Machine-learning estimates, not calculations

| crystal | symmetry | system | method | result |
|---|---|---|---|---|
| h-boron nitride | - | Cl_N–Zr_B pair | estimated HSE | binding energy (positive if they attract) (Fermi level at the conduction band's bottom) 1.92 eV |
| diamond cubic Si | Fd-3m | As on Si's site next to interstitial K | ML-HSE | binding energy (positive if they attract) (Fermi level at mid-gap) -0.39 eV |
| zincblende gallium arsenide | - | Y_Ga–V_Ga pair | ML-HSE | binding energy (positive if they attract) (Y_Ga(0) + v_Ga(-3) → Y_Ga–v_Ga(-3)) 0.32 eV |
| hexagonal gallium nitride | - | S_N–Na_i pair | estimated HSE | binding energy (positive if they attract) (Fermi level at the conduction band's bottom) -0.42 eV |
| beta-gallium(III) oxide | - | Zn_Ga–F_i pair | ML-HSE | binding energy (positive if they attract) (between neutral defects) 0.66 eV |
| monoclinic HfO2 | P21/c | I on O's site next to Nb on Hf's site | estimated HSE | binding energy (positive if they attract) (Fermi level at the conduction band's bottom) 0.83 eV |
| theta-Al2O3 | C2/m | Hf on Al's site next to La on Al's site | ML-predicted HSE | binding energy (positive if they attract) (Hf_Al(-1) + La_Al(0) → Hf_Al–La_Al(-1)) 0.56 eV |